{"formula": "Zn4OSe3", "sg": "P-43m, no. 215", "xc": "ML-r²SCAN", "shear modulus G [GPa]": 30.0}
{"formula": "La4Y2SiC3", "sg": "P-3m1", "xc": "ML-r²SCAN+rVV10", "shear modulus G [GPa]": 23.4}
{"formula": "Al12NiAs10Pd", "sg": "Ama2, no. 40", "xc": "ML-r²SCAN", "shear modulus G [GPa]": 41.9}
{"formula": "CsBi15O8F32", "sg": "P1, no. 1", "xc": "ML-r²SCAN+rVV10", "shear modulus G [GPa]": 29.9}
{"formula": "BaSr7Tl8Sb8", "sg": "Imm2, no. 44", "xc": "ML-r²SCAN+rVV10", "shear modulus G [GPa]": 19.7}
{"formula": "In2S", "sg": "I4_1/amd, no. 141", "xc": "ML-r²SCAN+rVV10", "shear modulus G [GPa]": 17.6}
{"formula": "Pb2TiGeO8", "sg": "I-42m, no. 121", "xc": "ML-r²SCAN", "shear modulus G [GPa]": 62}
{"formula": "Co10NiAg6Sn6Hg3", "sg": "P-6m2, no. 187", "xc": "ML-r²SCAN", "shear modulus G [GPa]": 32.3}
{"formula": "Ba3SrCo4As4", "sg": "P3m1", "xc": "ML-r²SCAN", "shear modulus G [GPa]": 26.7}
{"formula": "HoCu4Ga", "sg": "Cmmm", "xc": "ML-r²SCAN", "shear modulus G [GPa]": 55}
{"formula": "Rh7In3", "sg": "P2_1/m, no. 11", "xc": "ML-r²SCAN", "shear modulus G [GPa]": 69}
{"formula": "Dy7ErMg4AlCu7", "sg": "C2, no. 5", "xc": "ML-r²SCAN", "shear modulus G [GPa]": 25.6}